# Predictions of a model fitted to DFT for known or invented materials (not calculations)

Q: What does ML-r²SCAN give for Nb₂₄CrInRh₂C₄ (space group P-3m1, #164)?
A: The plasma energy is 2.45 eV.

Q: What does an ML model of a dielectric-dependent hybrid with spin–orbit coupling give for BaSn0.5Ge0.5O3/KTaO3 on SrSnO3(001) (remark: this method failed a lab check)?
A: The conduction band offset of KTaO₃ with respect to BaSn₀.₅Ge₀.₅O₃ is 1.68 eV.

Q: What does ML-HSE06 with spin–orbit coupling give for an InAsP (P content 62.5%)/GaAsSb (Sb content 43.75%) heterostructure, coherently strained to (001)-oriented GaAs (remark: this method failed a lab check)?
A: The conduction band offset of GaAs₀.₅₆₂₅Sb₀.₄₃₇₅ with respect to InAs₀.₃₇₅P₀.₆₂₅ is 0.47 eV.

Task: estimate the ML-r²SCAN result for the (121) facet of CaPt₅Ge₂ (space group Immm, #71).
Answer: electron work function 4.59 eV